Estimates from a network trained on simulations.

ML-HSE run on La2MgPtO6 (#14), (001) slab, from the bulk band edges finished: ionisation energy = 4.3 eV
ML-r²SCAN run on bismuth dioxide (#14), (10-2) slab, from the bulk band edges finished: ionisation energy = 6.1 eV
ML-r²SCAN run on Hf4TaBe6N11 (P3m1), (10-11) surface, from the bulk band edges finished: ionisation energy = 4.7 eV
ML-HSE run on KTl2CuO2 (Pnnm), (010) surface, from the bulk band edges finished: ionisation energy = 4.0 eV
ML-r²SCAN+rVV10 run on hafnium trisulfide (#63), (010) slab, from the bulk band edges finished: ionisation energy = 6.1 eV
ML-HSE run on Rb4TlAs3S16 (#1), (010) slab, from the bulk band edges finished: ionisation energy = 5.5 eV
ML-HSE run on AgHgBr3 (#12), (203) slab, from the bulk band edges finished: ionisation energy = 7.0 eV
ML-HSE run on Ca3CdTi4O12 (I4mm), (100) surface, from the bulk band edges finished: ionisation energy = 7.0 eV
ML-HSE run on Bi2RuO5 (#36), (100) slab, from the bulk band edges finished: ionisation energy = 6.2 eV
ML-r²SCAN run on CaNb2O(V4O13)(V2O7) (#12), (11-1) slab, from the bulk band edges finished: ionisation energy = 8.4 eV
ML-r²SCAN run on Ag2InCoO4 (P4/mmm), (113) surface, from the bulk band edges finished: ionisation energy = 5.2 eV
ML-r²SCAN run on Fe2GeO3 (#44), (110) slab, from the bulk band edges finished: ionisation energy = 4.6 eV
ML-HSE run on HfOSe (#198), (110) slab, from the bulk band edges finished: ionisation energy = 6.7 eV
ML-r²SCAN+U run on La4Ti5C4O22 (P212121), (101) surface, from the bulk band edges finished: ionisation energy = 4.6 eV
ML-r²SCAN+rVV10 run on Ac2Te3 (#11), (10-2) slab, from the bulk band edges finished: ionisation energy = 5.4 eV
ML-r²SCAN+rVV10 run on RbBaPuBr4O2 (#18), (102) slab, from the bulk band edges finished: ionisation energy = 6.3 eV